Learned estimates of DFT results for materials that may not exist.

## K2RbP (space group P3), P_i center, in the growth regime where the defect forms most readily
ML-r2SCAN+rVV10 with HSE06 band edges results
remark: further charges may be stable
formation energy with Fermi level in mid gap: 0.96 eV

## Li4Cu(C6H4O3As)4(OH)·3H2O (space group P1)
ML-r2SCAN+D4 results
shear modulus: 7.4 GPa

## K6SnGe3As9 (space group I-4m2)
ML-DFT (r2SCAN) results
electron effective mass: 0.91 m_e

## CdZn3Se4 (space group P-43m), Cd_Zn center, in the growth regime where the defect forms most readily
ML-r2SCAN with HSE06 band edges results
remark: further charges may be stable
formation energy with Fermi level in mid gap: 0.02 eV

## Ta (110)–tungsten carbide-type MoC (10−11) interface
ML-r2SCAN+rVV10 results
remark: this method failed a lab check
work of separation: 4.72 J/m²

## LiHgCaNbO5 (101) (space group P4/nmm)
ML-DFT (r2SCAN) results
ionization potential: 5.69 eV

## GaVO4 (space group C2/m), antisite vanadium on the gallium sublattice
ML-DD-RSH-CAM results
remark: further charges may be stable
transition level above valence band (0/-1): 3.64 eV

## K2Ba2SrO4 (space group P-3m1)
ML-r2SCAN+rVV10 results
shear modulus: 23.3 GPa

## Al2Cu15Bi3O20 (space group Ibam)
ML-r2SCAN+rVV10 results
estimated band gap: 0.00 eV

## Nb2Ni3Se8 (space group Pbam), (201) surface
ML-RPBE results
adsorption energy of OH by RPBE: 0.68 eV

## Ti2RuO6 (space group P-31m)
ML-DFT (r2SCAN) results
estimated band gap: 0.00 eV

## Ca3Ge6BPd3Au4 (114) (space group I4/mmm)
ML-DFT (r2SCAN) results
work function: 4.22 eV

## orthorhombic CaTiO3 (100) on top of rhombohedral Sb2Te3 (0001)
ML-r2SCAN+rVV10 results
remark: this method failed a lab check
work of separation: 0.31 J/m²

## Sc6MnGa2Si4 (space group R3m)
ML-DFT (r2SCAN) results
formation energy: -0.69 eV/atom

## Te18H6Mn3O12 (space group P43)
ML-r2SCAN+rVV10 results
estimated band gap: 0.89 eV

## Au/AlGaSb2 (110) interface
ML-DFT (r2SCAN) results
interface energy: 0.10 J/m²

## Sc3Bi2Te (space group Fddd)
ML-r2SCAN+rVV10 results
bulk modulus: 67 GPa

## Ba2SrSb6S12 (space group Cmcm)
ML-r2SCAN and r2SCAN+rVV10 results
electronic permittivity: 9.1

## K4Si3Ag2Hg2S13 (space group C2), temperature: 300 K
ML-r2SCAN+rVV10 results
isotopically pure lattice thermal conductivity: 0.44 W/(m K)

## Na3TaS4 (space group P-421c)
ML-HSE06+SOC results
electron effective mass: 1.66 m_e

## Os (10-10)/Sb2Te3 monolayer contact
ML-r2SCAN+rVV10 results
unrelaxed work of separation: 3.36 J/m²

## ScHf6MgGe16 (011) (space group Cmm2)
ML-DFT (r2SCAN) results
adsorption energy of H2O by r2SCAN: -0.77 eV

## Mg4SnSi (space group P4/mmm)
ML-hybrid DFT (HSE06) results
electronic permittivity: 13.6

## Li7AlNb2O10 (space group P-1)
ML-r2SCAN, quasi-harmonic to first order results
mean linear thermal expansion at 300 K by r2SCAN: 18.5 10⁻⁶/K